| formula | symmetry | system | method | remark | result |
|---|---|---|---|---|---|
| PrGd2Al3O9 | P-1 | - | ML-DFT-r2SCAN | - | electronic permittivity 4.10 |
| TlCd2AuS4 | I4/m | - | ML-DFT-r2SCAN | - | static dielectric constant 22.0 |
| monolayer PdSe2 on Y(10-10) | - | - | ML-r2SCAN+rVV10 | - | unrelaxed work of separation 6.04 J/m² |
| Sr2Mg2SnMo12S18 | P-1 | - | ML-r2SCAN+rVV10 | - | mean electron effective mass 3.2 m_e |
| amorphous Ge54Al31Ga15 oxide | - | - | ML-r2SCAN+rVV10 | a learned potential made the glass | formation energy -2.16 eV/atom |
| NaLa₂TlO₄ | P2₁ | - | ML-DFT-r2SCAN | - | electronic permittivity by r2SCAN 4.62 |
| NdGa₂ (0001) (P6/mmm)/BaSiF₆ (112̄0) (R3̄m) stack | - | - | ML-r2SCAN+rVV10 with HSE06 band edges | this method failed a lab check; 4f levels left out | electron barrier 2.40 eV |
| silver cobalt oxide (AgCoO₂) | R3̄m | cobalt self-interstitial | an ML model of the study of a defect (r2SCAN, against HSE06's band edges) | further charges may be stable | defect's formation energy in mid-gap, under the growth that favours it 4.71 eV |
| Tm₂Ni₂In | Cmmm | - | ML-DFT-r2SCAN | - | phonon-limited resistivity at 300 K 16.6 μΩ cm |
| In0.25Al0.75N/In0.125Al0.375Ga0.5N on Cd0.25Zn0.75O(0001) | - | - | ML-HSE06 with spin–orbit coupling | this method failed a lab check | hole barrier from the first layer into the second -0.13 eV |
| osmium trioxide (OsO₃) | Fd3̄m | (3 3 1) facet | ML-DFT-r2SCAN | - | work function 6.62 eV |
| glassy ZrO₂-SiO₂-La₂O₃ (molar ratio 55.7:35:9.3) | - | - | ML-r2SCAN+rVV10 | a learned potential made the glass | Young's modulus 100 GPa |
| glassy Ta₂O₅-HfO₂-Y₂O₃-BaO (molar ratio 54.5:22.8:8.1:14.6) | - | - | ML-r2SCAN+rVV10 | a learned potential made the glass | density 7.55 g/cm³ |
| GaAs0.9375Sb0.0625/In0.5Ga0.5As on GaSb(001) | - | - | ML-HSE06 with spin–orbit coupling | this method failed a lab check | hole barrier from the first layer into the second 0.21 eV |
| Ba₃Si₂Se₂ | P2₁/m | absolute temperature 300 K | ML-r2SCAN+rVV10 | - | isotopically pure lattice thermal conductivity 1.35 W/(m K) |
| U₂Cu₂SnIr₃ | P4/mbm | - | ML-DFT-r2SCAN | - | estimated band gap 0.00 eV |
| Si₃TeS₅ (213̄0) | P3m1 | - | ML-DFT-r2SCAN | - | adsorption energy of H by r2SCAN -0.13 eV |
| SrAg2TeS | P3m1 | - | ML-r2SCAN+rVV10 | - | hole mass 0.62 m_e |
| Rh₄Ni₄Ge | I4/mmm | - | ML-DFT-r2SCAN | - | bulk modulus 225 GPa |
| ordered GaP₀.₁₂₅As₀.₈₇₅ | F4̄3m | pair of As_P and P_As antisite defects, charge: 0 | ML-DFT-r2SCAN | - | energy to exchange two nearby atoms -0.10 eV |
| a-Ti₀.₉Zr₀.₁O₂/MoTe₂ monolayer | - | - | ML-r2SCAN with hybrid band edges | a learned potential made the glass; this method failed a lab check | electron barrier -0.08 eV |
| fcc silver | - | dilute-limit Rh incorporation | ML-DFT-r2SCAN | - | heat of solution from its element 0.75 eV |
| BiAlS3 | P21/m | Bi vacancy, in the growth that favours it most | ML-r2SCAN+rVV10 with HSE06 band edges | further charges may be stable | formation energy with Fermi level in mid gap 1.05 eV |
| MgRu₂Ge | Cmcm | - | ML-DFT-r2SCAN | - | bulk modulus 166 GPa |